formula; symmetry; theory; shear modulus [GPa]
Ti₂GaSbC; R3m, rhombohedral; ML-r2SCAN meta-GGA; 62
La₂O₂(SO₄); C2/c, monoclinic; ML-r2SCAN meta-GGA; 43.4
Y5Co3Si5Ge3; I4/mmm; ML-r2SCAN meta-GGA; 72
Zr₇IrO₁₆; P1, triclinic; ML-r2SCAN meta-GGA; 86
PdTi₂O₄; C2/m, monoclinic; ML-r2SCAN meta-GGA; 55
Sc₇(AsO₄)₆; P-1, triclinic; ML-r²SCAN+U; 51
Tm3Al5O12; Ia-3d; ML-r²SCAN+U; 117
AuInSnSe₄; P2₁, monoclinic; ML-r2SCAN meta-GGA; 9.7
SrBiF₅; C2/c, monoclinic; ML-r²SCAN+U; 27.2
ScBiPbO₆; R-3m, rhombohedral; ML-r2SCAN meta-GGA; 64
InFe2Co2Pt2; P4/mmm; ML-r2SCAN meta-GGA; 65
La3Ni3Cu2; P-62m; ML-r2SCAN meta-GGA; 19.2
Cr2Ir3N; P63/mmc; ML-DFT (PBEsol); 221
Y₆IrCu₂; Immm, orthorhombic; ML-r2SCAN meta-GGA; 24.4
Sr₂PaAs₃; C2/m, monoclinic; ML-r²SCAN+rVV10; 38.8
Sr₂₈MnPd₂₃Ru₇; Fmm2, orthorhombic; ML-r2SCAN meta-GGA; 21.5